ML-r2SCAN+U gives YBiHg<sub>2</sub>O<sub>6</sub> (R3, #146) (300 K) a frequency ω at which the normalized cumulative κ<sub>L</sub> reaches 90% of 141 cm^-1.
ML-r2SCAN+U predicts that LaTaSeO<sub>6</sub> (P-31c, #163) (300 K) has a frequency ω at which the normalized cumulative κ<sub>L</sub> reaches 90% of 227 cm^-1.
ML-r2SCAN+U predicts that MgZn<sub>3</sub>S<sub>8</sub>O<sub>16</sub> (P-4m2, #115) (300 K) has a frequency ω at which the normalized cumulative κ<sub>L</sub> reaches 90% of 113 cm^-1.
ML-r2SCAN+rVV10 predicts that KSbSe<sub>2</sub> (C2/m, #12) (300 K) has a frequency ω at which the normalized cumulative κ<sub>L</sub> reaches 90% of 102 cm^-1.
ML-r2SCAN gives BrGaSeS (I4/mmm, #139) (300 K) a frequency ω at which the normalized cumulative κ<sub>L</sub> reaches 90% of 138 cm^-1.
ML-r2SCAN+rVV10 gives Ca<sub>7</sub>Bi<sub>2</sub>S<sub>10</sub> (I4<sub>1</sub>/a, #88) (300 K) a frequency ω at which the normalized cumulative κ<sub>L</sub> reaches 90% of 171 cm^-1.
ML-r2SCAN+U gives Cu2FeAlO4 (P-3m1) (at 300 K) a frequency ω at which the normalized cumulative κ<sub>L</sub> reaches 90% of 245 cm^-1.
ML-r2SCAN+U gives MgFeGaS4 (Imma) (at 300 K) a frequency ω at which the normalized cumulative κ<sub>L</sub> reaches 90% of 130 cm^-1.
ML-r2SCAN+rVV10 gives NaTlInHgSe4 (Cc) (at 300 K) a frequency ω at which the normalized cumulative κ<sub>L</sub> reaches 90% of 86 cm^-1.
ML-r2SCAN+U+rVV10 predicts that V3Pa2O9 (P4bm) (at 300 K) has a frequency ω at which the normalized cumulative κ<sub>L</sub> reaches 90% of 178 cm^-1.
ML-r2SCAN predicts that Tl2(CN2)3 (C2/m) (at 300 K) has a frequency ω at which the normalized cumulative κ<sub>L</sub> reaches 90% of 177 cm^-1.
ML-r2SCAN predicts that KScH2As2O8 (C2/c) (at 300 K) has a frequency ω at which the normalized cumulative κ<sub>L</sub> reaches 90% of 342 cm^-1.
ML-r2SCAN+rVV10 predicts that AgBi<sub>5</sub>Te<sub>8</sub> (F-43m, #216) (300 K) has a frequency ω at which the normalized cumulative κ<sub>L</sub> reaches 90% of 64.8 cm^-1.
ML-r2SCAN+rVV10 predicts that Ga<sub>4</sub>Sb<sub>3</sub>P (I-42m, #121) (300 K) has a frequency ω at which the normalized cumulative κ<sub>L</sub> reaches 90% of 88 cm^-1.
ML-r2SCAN gives CuMgF<sub>6</sub> (C2/c, #15) (300 K) a frequency ω at which the normalized cumulative κ<sub>L</sub> reaches 90% of 199 cm^-1.
ML-r2SCAN gives ScGeNbO6 (Pm) (at 300 K) a frequency ω at which the normalized cumulative κ<sub>L</sub> reaches 90% of 233 cm^-1.
ML-r2SCAN predicts that YSc(SbO<sub>4</sub>)<sub>2</sub> (I-4m2, #119) (300 K) has a frequency ω at which the normalized cumulative κ<sub>L</sub> reaches 90% of 235 cm^-1.
ML-r2SCAN predicts that LiSr2Be(B2O5)(BO3) (P21/c) (at 300 K) has a frequency ω at which the normalized cumulative κ<sub>L</sub> reaches 90% of 223 cm^-1.
ML-r2SCAN predicts that BaCa(CO<sub>3</sub>)<sub>2</sub> (Pmc2<sub>1</sub>, #26) (300 K) has a frequency ω at which the normalized cumulative κ<sub>L</sub> reaches 90% of 162 cm^-1.
ML-r2SCAN+rVV10 gives Sr8CrSn7O24 (P-1) (at 300 K) a frequency ω at which the normalized cumulative κ<sub>L</sub> reaches 90% of 237 cm^-1.
ML-r2SCAN+rVV10 predicts that MgZnSe<sub>2</sub> (P-4m2, #115) (300 K) has a frequency ω at which the normalized cumulative κ<sub>L</sub> reaches 90% of 102 cm^-1.
ML-r2SCAN+rVV10 predicts that Cs<sub>3</sub>K<sub>2</sub>Tb<sub>3</sub>Y<sub>2</sub>Te<sub>10</sub> (P2<sub>1</sub>, #4) (300 K) has a frequency ω at which the normalized cumulative κ<sub>L</sub> reaches 90% of 78 cm^-1.
ML-r2SCAN predicts that La<sub>2</sub>CdPtO<sub>6</sub> (P2<sub>1</sub>/c, #14) (300 K) has a frequency ω at which the normalized cumulative κ<sub>L</sub> reaches 90% of 142 cm^-1.
ML-r2SCAN predicts that Sr<sub>2</sub>Sn (Pnma, #62) (300 K) has a frequency ω at which the normalized cumulative κ<sub>L</sub> reaches 90% of 94 cm^-1.